At the ML-r2SCAN+rVV10 level, the Ti3C2Cl2–ML SnO interface shows a unrelaxed work of separation of 0.2 J/m². According to ML-r2SCAN+rVV10, the Sn(100)–ML MoSi2N4 interface has a unrelaxed work of separation of 0.3 J/m².